Machine-learned estimates follow: all values approximate what the named method would give, and none is a calculation or measurement. Some random noise has been added.

Within the estimated HSE06 approximation, the binding energy (separated minus paired, all defects neutral) for a pair of adjacent defects in Si (Fd-3m) comprising interstitial Al and the Ti interstitial takes the value about 1.2 eV.
Estimated r2SCAN interface segregation energy (lowest-energy interface site minus semiconductor bulk site) for VSn2 on Ge(111) with Al substituting for Ge at the interface (remark: an idealized interface): about -0.72 eV.
[estimated HSE06] The trap binding energy (last interstitial only, all species neutral, positive if trapped) for the complex formed when one Nb atom in an interstitial position joins a cluster of three Mg substituted next to a vacancy in germanium is 2.43 eV.
Estimated HSE06 predicts the pair stabilization energy (energy saved by combining two neutral defects into a neutral complex) for a single Li interstitial paired with S at a site normally held by O at nearest-neighbour distance in Ga2O3 (C2/m) to be -0.26 eV.
For one Ta atom in an interstitial position as a nearest neighbour of one Cl atom in an interstitial position in quartz-type GeO2 (remark: all defects neutral), we find the estimated HSE06 binding energy to be 4.7 eV.
According to estimated r2SCAN+rVV10, the relaxed separation work (lower of the values for leaving the impurity on the film or on the substrate) for NaF(001) (rock salt structure) covered first with 6.7 B atoms per square nanometre and then with Au(001) (remark: this method failed a lab check: a work of adhesion's change between two substrates) equals about 0.35 J/m².
